formula & symmetry & method & static permittivity \\
\hline
SrNa$_{2}$GeSe$_{2}$S$_{2}$ & C2 & ML-r2SCAN meta-GGA & 11.3 \\